Surrogate-model predictions for materials that may not exist (not calculations).

[ML-DFT-HSE06] Ni3(AsO4)2 in P-1, (001) surface plane, from the bulk band edges: ionization energy = 7.52 eV
[ML-DFT-r2SCAN] KTlO2 in P6_3/mmc: static relative permittivity = 13.6
[ML-DFT-r2SCAN] FrNdNb4O12 in Pnnm, (110) surface: surface formation energy = 0.81 J/m2
[ML-PBEsol+U] Sc3TiO6 in P-1: static relative permittivity = 17.1
[ML-DD-RSH-CAM] LaBO3 in P2_1/m, point defect Mg_La (remark: further charges may be stable): (0/-) thermodynamic transition level above the valence band edge = 1.96 eV
[ML-DFT-r2SCAN] RhTa2O6 in P4_2/mnm, (210) surface plane: ionization energy = 5.33 eV
[ML-DFT-HSE06] AgBiNiWO6 in P21: predicted band gap = 3.53 eV
[ML-r2SCAN+rVV10] amorphous Sb37Bi16Te47 (remark: a learned potential made the glass): mass per unit volume = 6.17 g/cm^3
[ML-r2SCAN+rVV10] monolayer MoSe2 on Ni(110): unrelaxed work of separation W_sep = 1.42 J/m2
[an ML model of a dielectric-dependent hybrid + spin-orbit coupling] junction between β-(InxGa1−x)2O3 (x = 0.125) and β-(AlxIn1−x)2O3 (x = 0.75), pseudomorphic on β-Al0.25Ga1.75O3(−201) (remark: this method failed a lab check): VBM of β-In0.25Ga1.75O3 relative to β-Al1.5In0.5O3 = 0.19 eV
[ML-HSE06+D3] CsZnInAs2 in Pnma: predicted band gap = 0.75 eV
[ML-RPBE] Zr2Si3 in Cmcm, (130) surface plane: hydrogen adsorption energy calculated with the RPBE functional = -0.38 eV
[ML-r2SCAN+rVV10 with HSE06 band edges] orthorhombic InVO4(011)/tetragonal Sr3SiO5(110): VBM of InVO4 relative to Sr3SiO5 = -2.26 eV
[ML-r2SCAN+rVV10] interface between Cd(0001) and Ti2N(101) (remark: this method failed a lab check): W_sep = 2.17 J/m2
[ML-HSEsol] FrRb2I3 in P-3m1: high-frequency dielectric constant = 2.75
[ML-r2SCAN+rVV10 with HSE06 band edges] tetragonal SnO(001)/hexagonal InGaO3(10-12): VBM of SnO relative to InGaO3 = 3.47 eV
[ML-DFT-r2SCAN] YIn2AgRh4 in R-3m: heat of formation = -0.49 eV/atom
[ML-r2SCAN+rVV10] C11H13BrN2O2Cr2 in P-1: CBM effective mass = 15.4 m_e
[ML-DFT-r2SCAN] HfZrCuAl4 in Cmcm, (151) surface plane: surface formation energy = 1.79 J/m2
[an ML model of a dielectric-dependent hybrid + spin-orbit coupling] junction between BaSnO3 and SrHfxSn1−xO3 (x = 0.5), pseudomorphic on PbSnO3(001) (remark: this method failed a lab check): CBM of SrHf0.5Sn0.5O3 relative to BaSnO3 = 3.44 eV
[ML-DFT-r2SCAN] SrCu3O4 in Cmmm, (121) surface plane: surface formation energy = 0.87 J/m2
[ML-DFT-HSE06] Ce4PtO9 in Fmmm, (010) surface, from the bulk band edges: ionization energy = 5.94 eV
[ML-r2SCAN+U+rVV10] K2PuBr2Cl4 in C2/m: predicted band gap = 1.51 eV
[ML-DFT-HSE06] InAl7N8 in Cm, point defect Mg_In (remark: further charges may be stable): (0/-) thermodynamic transition level above the valence band edge = 0.63 eV
[ML-DFT-r2SCAN] DyAuCuSi2 in I-4m2: resistivity ρ at 300 K = 13.3 uOhm cm
[ML-DFT-r2SCAN] BaGe2O3 in R32: shear modulus = 23.6 GPa
[ML-r2SCAN+rVV10] MgTeO4 in P2_1/c, temperature: 300: isotropic average of the lattice thermal conductivity tensor at room temperature without isotopic disorder (phonon Boltzmann equation, r2SCAN meta-GGA) = 21.6 W m-1 K-1
[ML-DFT-r2SCAN] CaAl2O(BO3)2 in R32, (01-12) surface plane, from the bulk band edges: ionization energy = 7.40 eV
[ML-r2SCAN, quasi-harmonic to first order] ZrTe2O6 in P4_2/mnm: r2SCAN-calculated average linear thermal expansivity at room temperature = 6.0 ×10⁻⁶ K⁻¹
[ML-r2SCAN and r2SCAN+rVV10] ScSbO4 in P2_1/c: high-frequency dielectric constant = 4.17
[ML-DFT-r2SCAN] CuSn4 in I4_1/acd: heat of formation = 0.15 eV/atom
[ML-DFT-r2SCAN] EuGdV2O8 in I-4m2: predicted band gap = 0.62 eV